Machine-learning estimates, not calculations

| crystal | method | remark | work of separation [J/m²] |
|---|---|---|---|
| cubic barium stannate (100) covered by chalcopyrite copper aluminum ditelluride (001) | estimated r2SCAN+rVV10 | - | 0.59 |
| CuZn (110) on a VSi-terminated trivanadium silicide (001) substrate | estimated r2SCAN+rVV10 | this method has passed no lab check, and failed one on pairs that react | 3.57 |
| hafnium (0001) on a strontium molybdate(IV) (110) substrate | estimated r2SCAN+rVV10 | this method has passed no lab check, and failed one on pairs that react | 3.41 |
| Fm-3m Ag(110) on F-43m InP(100) | estimated r2SCAN+rVV10 | this method failed a lab check: work of separation | 1.69 |
| orthorhombic disilicon dinitride oxide (110) covered by hexagonal Nb2AlC (0001) | estimated r2SCAN+rVV10 | this method failed a lab check: work of separation | 2.83 |
| Ruddlesden-Popper Ba2ZrS4 (001) covered by rhombohedral SrZrN2 (10-14) | estimated r2SCAN+rVV10 | - | 0.63 |
| tetragonal barium tungstate (112) covered by cubic ruthenium aluminide (110) | estimated r2SCAN+rVV10 | this method failed a lab check: work of separation | 0.86 |
| Cmcm ZrSi2(001) on R-3m Bi2Te2S(0001) | estimated r2SCAN+rVV10 | this method failed a lab check: work of separation | 0.53 |
| P63/mcm Zr5Al3C(10-10) on Cmcm ZrSi2(021) | estimated r2SCAN+rVV10 | - | 3.02 |
| tetragonal Nb3Si2 (110) covered by bcc chromium (110) | estimated r2SCAN+rVV10 | - | 4.15 |
| cubic gallium phosphide (111)B covered by rhombohedral Ba2PCl (01-12) | estimated r2SCAN+rVV10 | - | 1.12 |
| F-43m CdTe(110) on F-43m SiC(110) | estimated r2SCAN+rVV10 | - | 0.96 |
| trigonal Co2AlSi2 (11-20) covered by tetragonal iron palladium (101) | estimated r2SCAN+rVV10 | - | 3.6 |
| cubic strontium sulfide (100) covered by cubic sodium bromide (100) | estimated r2SCAN+rVV10 | - | 0.74 |
| cubic LaCd (110) covered by tetragonal Zr5Te4 (100) | estimated r2SCAN+rVV10 | - | 1.12 |
| tetragonal palladium sulfide (101) covered by cubic LaRh2 (110) | estimated r2SCAN+rVV10 | this method failed a lab check: work of separation | 2.88 |